Rough figures, taken from calculations and perturbed at random

When N on O's site next to a vacancy of Ga in β-Ga2O3 is calculated with approximate HSE06 (remark: N_O–v_Ga(+1) can rearrange into a lower defect; N_O–v_Ga can rearrange into a lower defect), the ε(+1/-3) − E_V is 2.49 eV.

We ran approximate r2SCAN on the interstitial Ca atom, q = +2 in HfO2 (P21/c) (monoclinic) and found that its migration energy (within the (-1 0 2) plane) is 1.98 eV.